{"formula": "junction between β-AlGaO₃ and β-Ga₁.₂₅Al₀.₇₅O₃ on a (001) β-Al₀.₅In₀.₅GaO₃ substrate", "xc": "an ML model of a dielectric-dependent hybrid + spin-orbit coupling", "remark": "this method failed a lab check", "VBM of β-AlGaO₃ relative to β-Al₀.₇₅Ga₁.₂₅O₃ [eV]": 0.0}
{"formula": "junction between K₀.₅Na₀.₅Ta₀.₅Sb₀.₅O₃ and LaLu₀.₅Sc₀.₅O₃ on a (001) KTaO₃ substrate", "xc": "an ML model of a dielectric-dependent hybrid + spin-orbit coupling", "remark": "this method failed a lab check", "VBM of K₀.₅Na₀.₅Ta₀.₅Sb₀.₅O₃ relative to LaSc₀.₅Lu₀.₅O₃ [eV]": -0.8}
{"formula": "junction between PbTiO₃ and Sr₀.₅Ca₀.₅Sn₀.₅Ti₀.₅O₃ on a (001) CaZr₀.₅Ge₀.₅O₃ substrate", "xc": "an ML model of a dielectric-dependent hybrid + spin-orbit coupling", "remark": "this method failed a lab check", "VBM of PbTiO₃ relative to Sr₀.₅Ca₀.₅Sn₀.₅Ti₀.₅O₃ [eV]": 1.7}
{"formula": "Ba0.5Ca0.5SnO3/YInO3 on LaScO3(001)", "xc": "an ML model of a dielectric-dependent hybrid + spin-orbit coupling", "remark": "this method failed a lab check", "VBM of Ba₀.₅Ca₀.₅SnO₃ relative to YInO₃ [eV]": -0.9}
{"formula": "junction between BaSnO₃ and Ca₀.₅Ba₀.₅TiO₃ on a (001) Ba₀.₅Pb₀.₅TiO₃ substrate", "xc": "an ML model of a dielectric-dependent hybrid + spin-orbit coupling", "remark": "this method failed a lab check", "VBM of BaSnO₃ relative to Ba₀.₅Ca₀.₅TiO₃ [eV]": -0.9}
{"formula": "junction between β-Ga₂O₃ and β-In₀.₅Al₁.₅O₃ on a (2̄01) β-Al₀.₂₅Ga₁.₇₅O₃ substrate", "xc": "an ML model of a dielectric-dependent hybrid + spin-orbit coupling", "remark": "this method failed a lab check", "VBM of β-Ga₂O₃ relative to β-Al₁.₅In₀.₅O₃ [eV]": 0.0}
{"formula": "junction between β-In₀.₂₅Al₀.₇₅GaO₃ and β-AlGaO₃ on a (001) β-Al₀.₇₅Ga₁.₂₅O₃ substrate", "xc": "an ML model of a dielectric-dependent hybrid + spin-orbit coupling", "remark": "this method failed a lab check", "VBM of β-Al₀.₇₅In₀.₂₅GaO₃ relative to β-AlGaO₃ [eV]": 0.1}
{"formula": "junction between β-Ga₁.₅Al₀.₅O₃ and β-Al₀.₇₅In₀.₅Ga₀.₇₅O₃ on a (001) β-Al₀.₅Ga₁.₅O₃ substrate", "xc": "an ML model of a dielectric-dependent hybrid + spin-orbit coupling", "remark": "this method failed a lab check", "VBM of β-Al₀.₅Ga₁.₅O₃ relative to β-Al₀.₇₅In₀.₅Ga₀.₇₅O₃ [eV]": -0.2}
{"formula": "BaSnO3/NaTa0.5Sb0.5O3 on BiScO3(001)", "xc": "an ML model of a dielectric-dependent hybrid + spin-orbit coupling", "remark": "this method failed a lab check", "VBM of BaSnO₃ relative to NaTa₀.₅Sb₀.₅O₃ [eV]": -0.1}
{"formula": "junction between CaGe₀.₂₅Ti₀.₇₅O₃ and Sr₀.₅Ba₀.₅ZrO₃ on a (001) NdScO₃ substrate", "xc": "an ML model of a dielectric-dependent hybrid + spin-orbit coupling", "remark": "this method failed a lab check", "VBM of CaTi₀.₇₅Ge₀.₂₅O₃ relative to Ba₀.₅Sr₀.₅ZrO₃ [eV]": 0.5}
{"formula": "junction between β-In₀.₂₅Al₀.₇₅GaO₃ and β-Ga₀.₇₅Al₁.₂₅O₃ on a (010) β-Al₁.₅In₀.₂₅Ga₀.₂₅O₃ substrate", "xc": "an ML model of a dielectric-dependent hybrid + spin-orbit coupling", "remark": "this method failed a lab check", "VBM of β-Al₀.₇₅In₀.₂₅GaO₃ relative to β-Al₁.₂₅Ga₀.₇₅O₃ [eV]": 0.1}
{"formula": "junction between BaTiO₃ and SrHfO₃ on a (001) SrSnO₃ substrate", "xc": "an ML model of a dielectric-dependent hybrid + spin-orbit coupling", "remark": "this method failed a lab check", "VBM of BaTiO₃ relative to SrHfO₃ [eV]": 0.9}
{"formula": "PbTiO3/PbHf0.25Ti0.75O3 on LaAl0.75Sc0.25O3(001)", "xc": "an ML model of a dielectric-dependent hybrid + spin-orbit coupling", "remark": "this method failed a lab check", "VBM of PbTiO₃ relative to PbHf₀.₂₅Ti₀.₇₅O₃ [eV]": 0.1}
{"formula": "junction between PbSnO₃ and Sr₀.₅Ba₀.₅ZrO₃ on a (001) KTaO₃ substrate", "xc": "an ML model of a dielectric-dependent hybrid + spin-orbit coupling", "remark": "this method failed a lab check", "VBM of PbSnO₃ relative to Ba₀.₅Sr₀.₅ZrO₃ [eV]": 0.9}
{"formula": "junction between β-Ga₁.₅In₀.₅O₃ and β-Ga₁.₅Al₀.₅O₃ on a (2̄01) β-Al₁.₂₅Ga₀.₇₅O₃ substrate", "xc": "an ML model of a dielectric-dependent hybrid + spin-orbit coupling", "remark": "this method failed a lab check", "VBM of β-In₀.₅Ga₁.₅O₃ relative to β-Al₀.₅Ga₁.₅O₃ [eV]": 0.4}
{"formula": "junction between Pb₀.₅Sr₀.₅HfO₃ and Sr₀.₅Ba₀.₅ZrO₃ on a (001) NdScO₃ substrate", "xc": "an ML model of a dielectric-dependent hybrid + spin-orbit coupling", "remark": "this method failed a lab check", "VBM of Sr₀.₅Pb₀.₅HfO₃ relative to Ba₀.₅Sr₀.₅ZrO₃ [eV]": 1.3}